ML estimates for real and hypothetical materials (not calculations).

formula & symmetry & theory & remark & logarithmic volume derivative of the magnetic moment \\
\hline
Bi$_8$Ca$_5$Cu$_4$Mg$_7$Ta$_2$ & P$\bar{4}$2m & ML-r²SCAN & - & 1.9 \\
Ba$_2$FO$_3$V & P4/nmm & ML-r²SCAN+U & - & 0.2 \\
As$_2$EuRu$_2$ & I4/mmm & ML-r²SCAN & - & 0.0 \\
AlFe$_2$Nd$_2$ & Immm & ML-r²SCAN & 4f moments left out & 0.9 \\
CaCo$_4$O$_7$Y & Cmc2$_1$ & ML-r²SCAN+U & - & 0.2 \\
CdO$_3$Ru & I4/mcm & ML-r²SCAN & - & 0.3 \\
MoAsO4 & P21/c & ML-r²SCAN+U & - & 0.1 \\
As$_2$FeO$_{24}$P$_6$Ti$_3$ & P1 & ML-r²SCAN+U & - & 0.0 \\
AgFe$_2$Ru$_3$ & P4/mmm & ML-r²SCAN & - & 0.9 \\
Co$_4$Ti$_5$Zn & P4/mmm & ML-r²SCAN & - & 1.6 \\
Co2Mn3O9 & P-1 & ML-r²SCAN+U & - & 0.6 \\
Au$_2$InP$_4$Ru$_2$Sr$_3$ & Pmm2 & ML-r²SCAN & - & 2.4 \\
AuBa$_2$Cr$_4$O$_{16}$Sc & P6$_3$/mmc & ML-r²SCAN+U & - & 0.2 \\
EuGe$_2$Ni & Cmcm & ML-r²SCAN & - & 0.1 \\
BaCuO$_6$Y$_3$ & C2/c & ML-r²SCAN & - & 0.1 \\
GdIr$_2$Mo$_2$ & P4/nmm & ML-r²SCAN & - & 0.2 \\
Cr$_7$Fe$_{28}$Ga$_7$LuRe$_2$ & F$\bar{4}$3m & ML-r²SCAN & - & 1.2 \\
BaMnIrSi2 & I-4m2 & ML-r²SCAN & - & 0.7 \\
La$_2$MnNiO$_6$ & R$\bar{3}$ & ML-r²SCAN+U & - & 0.2 \\
Ni$_5$PSn & P4/mmm & ML-r²SCAN & - & 5.9 \\
CuO$_{12}$V$_4$Zn & C2 & ML-r²SCAN+U & - & 0.0 \\
Ca$_2$MnO$_3$ & P$\bar{3}$m1 & ML-r²SCAN+U & - & 0.1 \\
HfMn2 & P63/mmc & ML-r²SCAN & - & 1.5 \\
YNi2Ge2 & I4/mmm & ML-r²SCAN & - & 3.1 \\